K3AcSc2Te6 (#12) by ML-r2SCAN+rVV10 shifted to the HSE06 gap → refractive index extrapolated to infinite wavelength 2.53
Ba6Ho2ScP3Se15 (#36) by ML-r2SCAN+rVV10 → lateral contraction ratio ν 0.286